Compound, Symmetry, System, Method, E_surf [J/m²]
CsInCl2 (cesium indium chloride), C2/m, (010) surface plane, ML-r2SCAN+rVV10, 0.18
Zr2Sc2FeRh4 intermetallic, Fd-3m, (100) surface plane, ML-r²SCAN, 1.96